Q: What does ML-r²SCAN+D3 give for amorphous Ge15Sb25Te14Se46 (remark: a learned potential made the glass)?
A: The energy of formation is -0.1 eV/atom.